Al2Mo3O12 [Pbcn]
functional: ML-r²SCAN+U shifted to the HSE06 gap
lowest photon energy with direct absorption coefficient α_dir ≥ 1 μm⁻¹: 5.49 eV

Ba2GaNiAu2 [Pm]
functional: ML-r2SCAN
transverse wave speed c_T: 1.30 km/s

RhIrPd2 [R3m]
functional: ML-r2SCAN
unscreened plasma energy of the conduction electrons: 6.67 eV

Al0.6875Ga0.3125As0.5P0.5/InAs0.125P0.875 heterostructure (substrate: GaAs0.4375P0.5625(001))
functional: ML-HSE06+SOC
estimated band gap of InAs0.125P0.875: 1.21 eV